Surrogate-model predictions

[ML-estimated r²SCAN+rVV10] film of ErSb(100) on TbMg(100): ideal work of separation = 1.87 J m-2
[ML-estimated r²SCAN+rVV10] film of Ti5Te4(100) on ZrS3(001) (remark: this method failed a lab check: work of separation): ideal work of separation = 0.36 J m-2
[ML-estimated r²SCAN+rVV10] film of Rh(110) on BaMoO4(101) (remark: this method failed a lab check: work of separation): ideal work of separation = 0.89 J m-2
[ML-estimated r²SCAN+rVV10] film of InGaSb2(001) [zincblende (100)] on SnF4(001): ideal work of separation = 0.36 J m-2
[ML-estimated r²SCAN+rVV10] Pbam Ru5Si3(110) on Pm-3m RuAl(111): ideal work of separation = 4.82 J m-2
[ML-estimated r²SCAN+rVV10] film of LaRh(010) on Na3OCl(100) (remark: this method failed a lab check: work of separation): ideal work of separation = 1.12 J m-2
[ML-estimated r²SCAN+rVV10] film of ZnAl2Te4(100) on PbZrO3(001): ideal work of separation = 0.33 J m-2
[ML-estimated r²SCAN+rVV10] film of AgGaS2(110) on Sr2Si(001): ideal work of separation = 1.42 J m-2
[ML-estimated r²SCAN+rVV10] Fm-3m ThP(100) on Cmc21 SrBi2Ta2O9(100) (remark: this method failed a lab check: work of separation): ideal work of separation = 2.33 J m-2
[ML-estimated r²SCAN+rVV10] Pm-3m SrTiO3(100) on R-3m LaCuO2(01-12): ideal work of separation = 1.62 J m-2
[ML-estimated r²SCAN+rVV10] film of IrO2(100) on DyH2(111): ideal work of separation = 4.16 J m-2
[ML-estimated r²SCAN+rVV10] tetragonal zirconia-type ZrO2(101)/Y(0001) interface (remark: this method failed a lab check: a work of adhesion's change between two substrates): ideal work of separation = 2.07 J m-2
[ML-estimated r²SCAN+rVV10] Mo-terminated Mo2B(001)/Ir(001) interface (remark: this method has passed no lab check, and failed one on pairs that react): ideal work of separation = 6.32 J m-2
[ML-estimated r²SCAN+rVV10] film of AlB2-type YSi2(11-20) on SrMg2Sb2(0001) (remark: this method failed a lab check: work of separation): ideal work of separation = 0.92 J m-2
[ML-estimated r²SCAN+rVV10] film of ZrC(100) on ZnGeN2(100) (remark: this method failed a lab check: work of separation): ideal work of separation = 2.06 J m-2
[ML-estimated r²SCAN+rVV10] film of YCo5(0001) on HfS2(0001) (remark: this method failed a lab check: work of separation): ideal work of separation = 1.57 J m-2